Estimated by a model fitted to DFT

cubic Ag (100) on cubic Ti3AlC (111); ML-r2SCAN+rVV10; interfacial work of separation 2.8 J/m^2